F₆InLiNa₂ [Fm3̄m, cubic]
functional: ML-r2SCAN shifted to the HSE06 gap
predicted excess of the optical onset over the energy gap: 0.304 eV

Ag₂Cd₂InKS₅ [R3̄c, rhombohedral]
functional: ML-r2SCAN shifted to the HSE06 gap
predicted excess of the optical onset over the energy gap: 0.577 eV

Al₂Cu₃InSe₇Zn [I4̄, tetragonal]
functional: ML-r2SCAN+rVV10 shifted to the HSE06 gap
predicted excess of the optical onset over the energy gap: 0.046 eV

BaHf2F10 [I4/mmm]
functional: ML-r2SCAN shifted to the HSE06 gap
predicted excess of the optical onset over the energy gap: 0.192 eV

Rb3PdF5 [P4/mbm]
functional: ML-r2SCAN shifted to the HSE06 gap
predicted excess of the optical onset over the energy gap: 0.055 eV

Mg₈Se₉Zn [P6₃mc, hexagonal]
functional: ML-r2SCAN+rVV10 shifted to the HSE06 gap
predicted excess of the optical onset over the energy gap: 0.051 eV

AlCaF₇Sr [P2/c, monoclinic]
functional: ML-r2SCAN shifted to the HSE06 gap
predicted excess of the optical onset over the energy gap: 0.211 eV

BeSb₂Si₂ [C2/c, monoclinic]
functional: ML-r2SCAN+rVV10 shifted to the HSE06 gap
predicted excess of the optical onset over the energy gap: 0.636 eV

BrF₄K [I4/mcm, tetragonal]
functional: ML-r2SCAN shifted to the HSE06 gap
predicted excess of the optical onset over the energy gap: 0.673 eV

ordered Hg₀.₅Cd₀.₅Se₀.₅Te₀.₅ [R3m, rhombohedral]
functional: ML-r2SCAN+rVV10 shifted to the HSE06 gap
predicted excess of the optical onset over the energy gap: 0.057 eV

BaIn2AsPS7 [Imma]
functional: ML-r2SCAN+rVV10 shifted to the HSE06 gap
predicted excess of the optical onset over the energy gap: 0.403 eV

BaHgMgP2 [Cmc21]
functional: ML-r2SCAN+rVV10 shifted to the HSE06 gap
predicted excess of the optical onset over the energy gap: 0.182 eV

ClFe₃O₈Se₂Y [Pmmn, orthorhombic]
functional: ML-r2SCAN shifted to the HSE06 gap
predicted excess of the optical onset over the energy gap: 0.199 eV

LiSb(CH₂)₃ [P2₁/c, monoclinic]
functional: ML-r2SCAN+rVV10 shifted to the HSE06 gap
predicted excess of the optical onset over the energy gap: 0.153 eV

BrF₂Rb [P6₃/mmc, hexagonal]
functional: ML-r2SCAN shifted to the HSE06 gap
predicted excess of the optical onset over the energy gap: 1.850 eV

ordered In₀.₂₅Ga₀.₂₅Al₀.₅N₂ [P3̄m1, trigonal]
functional: ML-r2SCAN+rVV10 shifted to the HSE06 gap
predicted excess of the optical onset over the energy gap: 0.617 eV